Surrogate-model predictions

When a NiSi$_{2}$(110) (Fm-3m)/Cu$_{3}$TaS$_{4}$(110) (P-43m) junction is calculated with ML-predicted r2SCAN+rVV10 (remark: this method failed a lab check: work of separation), the separation work is 1 J m⁻².
We ran ML-predicted r2SCAN+rVV10 on Pm-3m TiRu(100) on P-4m2 Ga2AsP(100) [zincblende (110)] (remark: this method failed a lab check: work of separation) and found that its separation work is 3.4 J m⁻².